Surrogate-model predictions

We ran ML-predicted r²SCAN+rVV10 on an orthorhombic platinum digermanide (110)/cubic germanium(100) junction (remark: this method failed a lab check: work of separation) and found that its work of interfacial separation is 1.72 J/m2.
When I4/m Ti5Se4(100) on P-3m1 MgCl2(0001) is calculated with ML-predicted r²SCAN+rVV10 (remark: this method failed a lab check: work of separation), the work of interfacial separation is 0.15 J/m2.
When R-3m Bi4Se3(0001) on R-3m RbSmS2(0001) is calculated with ML-predicted r²SCAN+rVV10 (remark: this method failed a lab check: work of separation), the work of interfacial separation is 0.26 J/m2.
When Fm-3m NdSe(100) on I4/mmm Hf3Te2(001) is calculated with ML-predicted r²SCAN+rVV10, the work of interfacial separation is 0.61 J/m2.
When a cubic chromium(100)/cubic cesium(110) junction is calculated with ML-predicted r²SCAN+rVV10, the work of interfacial separation is 0.58 J/m2.
When a tetragonal V3B2(100)/cubic YZn(110) junction is calculated with ML-predicted r²SCAN+rVV10, the work of interfacial separation is 3.43 J/m2.
When a trigonal barium magnesium niobate (11-20)/orthorhombic red lead (100) junction is calculated with ML-predicted r²SCAN+rVV10, the work of interfacial separation is 1.51 J/m2.
When a rhombohedral PdCoO2(01-12)/cubic TbZn(100) junction is calculated with ML-predicted r²SCAN+rVV10, the work of interfacial separation is 3.86 J/m2.
We ran ML-predicted r²SCAN+rVV10 on a cubic HfW2(100)/hexagonal beryllium(0001) junction and found that its work of interfacial separation is 4.05 J/m2.
When a cubic indium monotelluride (100)/cubic NdHg(100) junction is calculated with ML-predicted r²SCAN+rVV10, the work of interfacial separation is 2.04 J/m2.
When titanium nitride (001) bonded to lead(II) oxide (001) is calculated with ML-predicted r²SCAN+rVV10 (remark: this method failed a lab check: a work of adhesion's change between two substrates), the work of separation (WoS) is 0.53 J/m2.
When an orthorhombic Nb3B4(001)/tetragonal barium peroxide (110) junction is calculated with ML-predicted r²SCAN+rVV10 (remark: this method failed a lab check: work of separation), the work of interfacial separation is 4.5 J/m2.
When Fm-3m BaF2(110) on I-42d CuAlSe2(101) is calculated with ML-predicted r²SCAN+rVV10, the work of interfacial separation is 0.63 J/m2.
We ran ML-predicted r²SCAN+rVV10 on AgMg(110) bonded to hafnium nitride (001) (remark: this method has passed no lab check, and failed one on pairs that react) and found that its work of separation (WoS) is 1.76 J/m2.
We ran ML-predicted r²SCAN+rVV10 on a tetragonal CuMnAs(001)/hexagonal chromium antimonide (10-10) junction and found that its work of interfacial separation is 2.1 J/m2.
We ran ML-predicted r²SCAN+rVV10 on a rhombohedral PdCoO2(0001)/cubic beryllium sulfide (110) junction (remark: this method failed a lab check: work of separation) and found that its work of interfacial separation is 2.18 J/m2.
When P63/mmc Pt2Si3(10-10) on Im-3m Nb(100) is calculated with ML-predicted r²SCAN+rVV10, the work of interfacial separation is 4.07 J/m2.
We ran ML-predicted r²SCAN+rVV10 on lanthanum(111) bonded to gallium nitride (10−10) (remark: this method failed its lab check) and found that its work of separation (WoS) is 2.64 J/m2.
When an orthorhombic copper monotelluride (001)/orthorhombic Y4C5(100) junction is calculated with ML-predicted r²SCAN+rVV10, the work of interfacial separation is 1.13 J/m2.
When a cubic LaPt2(111)/tetragonal pentamolybdenum trisilicide (110) junction is calculated with ML-predicted r²SCAN+rVV10, the work of interfacial separation is 3.06 J/m2.
We ran ML-predicted r²SCAN+rVV10 on a tetragonal CuBSe2(110)/orthorhombic bismuth tantalate (010) junction and found that its work of interfacial separation is 0.36 J/m2.
We ran ML-predicted r²SCAN+rVV10 on P63/mmc Mg(0001) on R-3m Pt2Te3(0001) and found that its work of interfacial separation is 0.73 J/m2.
We ran ML-predicted r²SCAN+rVV10 on a tetragonal calcium chromate (100)/monoclinic lutetium niobate (22-1) junction and found that its work of interfacial separation is 1.08 J/m2.
When an orthorhombic Ca3Ti2O7(100)/tetragonal copper zinc germanium sulfide (001) junction is calculated with ML-predicted r²SCAN+rVV10, the work of interfacial separation is 0.95 J/m2.